Estimated by a model fitted to DFT

Task: estimate the ML-HSE06 result for cadmium in place of one gallium atom beside a C_P substitution in cubic GaP (remark: shallow levels aren't counted).
Answer: transition level for -1/-2 relative to the VBM 0.38 eV

Q: What does ML-estimated HSE06 hybrid DFT give for vanadium migration by the interstitial mechanism in SiC (F-43m) (3C, charge +3)?
A: The migration barrier is 2.71 eV.

Q: What does ML-predicted HSE06 give for the Si_i defect adjacent to the Ti-on-Si substitution in diamond cubic Si (Fd-3m)?
A: The binding energy for Ti_Si(0) + Si_i(0) → Ti_Si–Si_i(0) is 0.81 eV.

Task: estimate the estimated HSE06 result for a complex of Cu in place of one Ga atom and an O atom at an interstitial site in β-Ga2O3 (C2/m) (remark: shallow levels aren't counted).
Answer: ε(-2/-4) − E_V 3.97 eV

Q: What does surrogate HSE06 give for Mn in interstitial configuration carrying total charge +4 in anatase TiO2?
A: The migration energy is 1.21 eV.

Q: What does surrogate HSE06 give for Ag on the In site next to interstitial Cr in zinc-blende InP?
A: The binding energy for all-neutral constituents is 2.4 eV.

Q: What does estimated HSE06 give for the +1 state of mobile interstitial In in HfO2 (monoclinic)?
A: The rate-limiting migration barrier is 2.37 eV.

Task: estimate the estimated r2SCAN result for La_Si + V_Si complex in NiSi2 (fluorite-type).
Answer: migration barrier 2.09 eV

Task: estimate the ML-HSE06 result for As on Zr's site next to Mg on Zr's site in monoclinic ZrO2 (remark: shallow levels aren't counted).
Answer: E(-1/-3) − E_VBM 3.51 eV

Task: estimate the ML-estimated r2SCAN result for vacancy-assisted Mn on Mg sites (with V_Mg), q = -2 in MgO (rock-salt).
Answer: rate-limiting migration barrier 2.06 eV

Q: What does estimated HSE06 give for Ca on In's site next to interstitial H in bixbyite In2O3?
A: The binding energy of the complex formed via Ca_In(-1) + H_i(+1) → Ca_In–H_i(0) is 0.74 eV.

Q: What does surrogate HSE06 give for the Ga_Hf-S_O pair in Hf0.5Zr0.5O2 in hafnia's polar orthorhombic form, with Hf and Zr in alternate (001) planes?
A: The binding energy for E_F pinned at the host's own trapped hole's level is 2.67 eV.

Q: What does ML-HSE06 give for Al on Ge's site next to B on Si's site in SiGe, ordered as zinc blende (the real alloy is random)?
A: The binding energy of the complex formed via Al_Ge(-1) + B_Si(-1) → Al_Ge–B_Si(-2) is -0.44 eV.

Q: What does ML-estimated HSE06 give for the As_Al-Cu_Al complex in α-Al2O3 (remark: shallow levels aren't counted)?
A: The transition level for 0/-1 relative to the VBM is 4.63 eV.

Q: What does estimated HSE06 give for a complex of C substituting for Sc and a C_i interstitial in cubic Sc2O3 (Ia-3) (remark: shallow levels aren't counted)?
A: The -3/-5 thermodynamic level (from VBM) is 5.59 eV.

Q: What does ML-estimated HSE06 give for As replacing a Cu atom paired with Sc on the Cu site in cuprite Cu2O (remark: shallow levels aren't counted)?
A: The location of ε(+1/0) above the valence band edge is 1.61 eV.

Task: estimate the surrogate HSE06 result for As on N's site next to Re on Ga's site in wurtzite GaN (P63mc).
Answer: binding energy (positive if they attract) (As_N(0) + Re_Ga(+2) → As_N–Re_Ga(+2)) 0.53 eV

Task: estimate the surrogate HSE06 result for one Lu atom in place of a host In atom directly beside an extra O atom between lattice sites in InGaZnO4 (P2/m) (an ordered alloy) (remark: shallow levels aren't counted).
Answer: position of the +2/+1 level above the VBM 0.23 eV

Task: estimate the ML-predicted r2SCAN result for diffusing C interstitials with charge -2 in ZnSe (zinc-blende).
Answer: rate-limiting migration barrier 1.01 eV

Task: estimate the ML-predicted HSE06 result for a single S atom replacing O immediately neighbouring Hf occupying one Ge site in alpha-quartz GeO2 (P3121) (remark: shallow levels aren't counted).
Answer: transition level for +4/+3 relative to the VBM 0.34 eV

Q: What does ML-estimated HSE06 give for Lu at a site normally held by Si paired with the N vacancy at nearest-neighbour distance in beta-Si3N4 (P63/m)?
A: The charge-neutral pair binding energy is 4.66 eV.

Q: What does surrogate HSE06 give for the P-on-Ga substitution paired with C at a site normally held by As at nearest-neighbour distance in zinc-blende GaAs?
A: The binding energy of the 0 complex is 0.46 eV.

Task: estimate the ML-estimated HSE06 result for the Sn_Al-V_N complex in wurtzite AlN (P63mc) (remark: shallow levels aren't counted).
Answer: +1/0 level, VBM-referenced 3.33 eV

Q: What does ML-estimated HSE06 give for the Si vacancy with Sn at a site normally held by Si as its nearest neighbour in α-quartz SiO2 (remark: shallow levels aren't counted)?
A: The ε(-2/-4) measured down from the conduction band edge is 2.06 eV.